formula  method  remark  static relative permittivity εr
amorphous Zr81Al19 oxynitride with 68% N  ML-r2SCAN  a learned potential made the glass  26.9
a-Y₁₇.₈Si₁₁.₆Ti₆.₉O₆₃.₇  ML-r2SCAN  a learned potential made the glass  14.4
amorphous Hf57Fe43 oxynitride with 44% N  ML-r2SCAN  a learned potential made the glass  22.3
amorphous In22S78  ML-r2SCAN  a learned potential made the glass  11.4
a-Zr₁₇.₃La₁₁.₇Hf₈.₁Si₃.₂O₂₉.₉N₂₉.₉  ML-r2SCAN  a learned potential made the glass  25.8
a-Si₁₄.₈B₁₁.₉Al₁₀.₄O₆₃  ML-r2SCAN  a learned potential made the glass  4.46
a-Si₃₁.₆P₆.₅O₂₇.₃N₃₄.₇  ML-r2SCAN  a learned potential made the glass  6.50
amorphous Al65Fe28La7 oxide  ML-r2SCAN  a learned potential made the glass  11.6
a-Ta₁₆.₄Ti₁₀.₁La₅O₆₈.₆  ML-r2SCAN  a learned potential made the glass  22.8
amorphous Si48Al42Ti10 oxide  ML-r2SCAN  a learned potential made the glass  6.24
amorphous Fe91Al9 oxide  ML-r2SCAN  a learned potential made the glass  14.6
amorphous gallium-tellurium (44 at.% Ga and 56 at.% Te)  ML-r2SCAN  a learned potential made the glass  15.7
amorphous germanium-silicon-selenium (42 at.% Ge, 26 at.% Si and 32 at.% Se)  ML-r2SCAN  a learned potential made the glass  15.3
amorphous Ti0.34Ta0.26Zr0.25Al0.15Ox  ML-r2SCAN  a learned potential made the glass  20.9
a-Si₂₁.₉B₁₈.₇O₃₄.₄N₂₄.₉  ML-r2SCAN  a learned potential made the glass  4.84
amorphous Hf43Zr23Ti19Y15 oxide  ML-r2SCAN  a learned potential made the glass  21.8
a-Al₂₉.₃Zr₇.₃Hf₄.₃Y₂.₂O₃₀.₂N₂₆.₈  ML-r2SCAN  a learned potential made the glass  14.6
amorphous Al51Zr37Hf12 oxide  ML-r2SCAN  a learned potential made the glass  15.5
a-Pb₂₀Hf₉.₄Nb₇.₁Bi₂.₈O₆₀.₇  ML-r2SCAN  a learned potential made the glass  22.2
a-Sn₂₅Ga₇.₁Zn₃.₆O₆₄.₃  ML-r2SCAN  a learned potential made the glass  14.2
a-Hf₂₈.₇Sr₁₀B₂.₉O₃₂.₂N₂₆.₃  ML-r2SCAN  a learned potential made the glass  18.7
amorphous germanium-tellurium-selenium (13 at.% Ge, 35 at.% Te and 52 at.% Se)  ML-r2SCAN  a learned potential made the glass  16.5
a-Mg₂₇.₉Si₁₈.₆O₂₉.₉N₂₃.₅  ML-r2SCAN  a learned potential made the glass  9.6
a-Al₂₆.₅Si₁₂.₄Ga₅.₃O₂₂.₃N₃₃.₅  ML-r2SCAN  a learned potential made the glass  9.6
a-Sn₂₇.₇Zn₅Ga₂.₈O₆₄.₅  ML-r2SCAN  a learned potential made the glass  14.5
amorphous Si45Ga18Se37  ML-r2SCAN  a learned potential made the glass  12.3
amorphous Nb62Cu22Y16 oxide  ML-r2SCAN  a learned potential made the glass  22.0
a-Al₁₇.₉B₁₁.₁Si₉.₂O₆₁.₈  ML-r2SCAN  a learned potential made the glass  5.48
a-Sn₂₁.₇In₆.₉Ge₅.₉O₆₅.₅  ML-r2SCAN  a learned potential made the glass  14.1
amorphous aluminum-carbon-nitrogen-hydrogen (34 at.% Al, 37 at.% C, 5 at.% N and 24 at.% H, 2.634 g/cm3)  ML-r2SCAN  a learned potential made the glass  10.6
a-Al₂₈.₅La₅.₅Hf₅.₁O₆₁  ML-r2SCAN  a learned potential made the glass  12.4
a-Si₂₁Al₆.₃Ti₃.₉B₃.₉O₆₅  ML-r2SCAN  a learned potential made the glass  4.96